These calculated values have been blurred a little, so none is exact.

Property: energy relative to the main interface site (in place of Si, in the interior of Si); system: Ga replacing Ge or Si at the interface between Ge and the Si(111) substrate (1.95×10¹⁴ per cm²); approximate HSE06 value: 0.52 eV.
Based on approximate HSE06, the binding energy (positive if they attract) (Fermi level at mid-gap) for C on B's site next to interstitial H in BN (F-43m) is estimated at about 1.14 eV.
The segregation energy at the deepest site for the Ru(In) alloy at 400 K, according to approximate r2SCAN, is about -0.9 eV.
The entry for the Cr(110)/KTaO₃(110) interface (remark: this method failed a lab check: a work of adhesion's change between two substrates) records the approximate r²SCAN+rVV10 work of separation as 2.01 J/m².
